Machine-learning estimates for real and hypothetical materials (not calculations).

MgBiO2I (P2/m), (31-1) surface; ML-r2SCAN+rVV10; surface energy: 0.5 J m⁻²
Zn2PbSiN4 (Pmn2_1), (010) facet; ML-RPBE; RPBE adsorption energy of S: 0.1 eV
Ga2Zn15Y2 (R-3m); ML-r2SCAN, quasi-harmonic to first order; direction-averaged linear expansion coefficient αL(300 K) computed with the r2SCAN functional: 18 ppm/°C
Au alloyed with O (T = 850 K); ML-r2SCAN; free energy change per solute atom on segregation from the bulk to grain boundaries: -0.3 eV
RhHf15Si16 (P-3m1); ML-r2SCAN; B0: 149 GPa
Sm2O2S(0001)/SrF2(111) junction; ML-r2SCAN+rVV10 with HSE06 band edges (remark: 4f levels left out); Ev(Sm2O2S) - Ev(SrF2): 4.0 eV
MgAl8In9B6Rh20 (P-3m1); ML-r2SCAN; free-carrier plasma frequency: 3.4 eV
ordered Cs0.5Na0.5Br (R-3m); ML-r2SCAN+rVV10; conduction-band effective mass: 0.4 mₑ
glassy S69Ge31; an ML model of a learned potential; specific mass: 2.3 g/cm³
BV3O9 (C2/c); ML-r2SCAN+rVV10; shear modulus: 25 GPa
MgIn7As8 (Fm-3m), neutral As vacancy, As-rich growth conditions; ML-r2SCAN; formation energy E_f: 0.5 eV
OsZrAs (Pnma); ML-r2SCAN; free-carrier plasma frequency: 2.9 eV